Approximate values: calculated results with some random noise added.

The (0/+1) thermodynamic transition level below the conduction band edge for a pair made of a Sn substitutional on Hf and a W substitutional on Hf in baddeleyite-type HfO2, according to approximate HSE06 hybrid DFT, is 2.41 eV.
For reference, the approximate r2SCAN+rVV10 with HSE06 band edges ΔEv (Bi2O2Se relative to BP) for Bi2O2Se(112) (I4/mmm) on a BP(111)B (F-43m) substrate is -1.06 eV.
In the approximate r2SCAN+rVV10 description of the Ir(110)/h-BN monolayer contact, the unrelaxed separation energy per unit area is 1.82 J/m2.
Approximate HSE06 hybrid DFT metastable (0/+1) thermodynamic transition level above the valence band edge for a pair made of an O substitutional on N and a Si-on-N antisite defect in β-Si3N4: 2.0 eV.
